formula, space group, system, method, remark, result
In (101) on a GeO2 (110) (rutile type) substrate, -, -, ML-r²SCAN+rVV10, this method failed a lab check, work of separation W_sep 1.02 J m⁻²
GaSn8Te14, C2/c, -, ML-r²SCAN+rVV10, -, plasma energy 1.75 eV
Al14Ga7Sb21Te3As2, No. 9, at 300 K, ML-r²SCAN+rVV10, -, κ_lat without phonon-isotope scattering 11.0 W/(m K)
Hg impurity in HCP Co at T = 900 K, -, -, ML-r²SCAN, -, free energy of grain boundary segregation -0.62 eV
BaSr2Cu33, I41/amd, (210) surface, ML-r²SCAN, -, surface energy 1.30 J m⁻²
K6CdF8, No. 225, -, ML-r²SCAN, -, electron band mass 0.65 m_0
Ni6SiSe2, No. 119, -, ML-r²SCAN, -, modulus of elasticity in shear 50 GPa
orthorhombic RuB2 (1 1 0) surface, -, -, ML-RPBE, -, energy of hydrogen adsorption with the revised Perdew–Burke–Ernzerhof (RPBE) functional -0.50 eV
NiTe2 (0001)/Ca2Nb2O7 (110) interface, -, -, ML-r²SCAN+rVV10 with HSE06 band edges, this method failed a lab check, Ec − EF at the interface 1.48 eV
Bi2Se3O10 (11-1) on a MgNb2O6 (010) substrate, -, -, ML-r²SCAN+rVV10 with HSE06 band edges, -, valence band lineup (Bi2Se3O10 measured from MgNb2O6) 0.32 eV
C26H30N12O8, No. 2, -, ML-r²SCAN, without LO-TO splitting, ω_max(Γ) 3361 cm-1
Mn3Pt5Ge3, No. 109, -, ML-r²SCAN, -, modulus of elasticity in shear 42.6 GPa
Al3Ir/a-Al2O3 interface, -, -, ML-r²SCAN, a learned potential made the glass; this method failed a lab check, effective work function 3.65 eV
Sb (0001) on a scheelite-type SrMoO4 (112) substrate, -, -, ML-r²SCAN+rVV10 with HSE06 band edges, -, Ec − EF at the interface 1.27 eV
Sr2(BrO3)(OH)3, No. 189, substitutional La on the Sr site, ML-HSE, further charges may be stable, donor level (+/0) above Ev 4.17 eV
Sc (0001) on a GeO2 (101) (rutile type) substrate, -, -, ML-r²SCAN+rVV10 with HSE06 band edges, -, Ec − EF at the interface 0.39 eV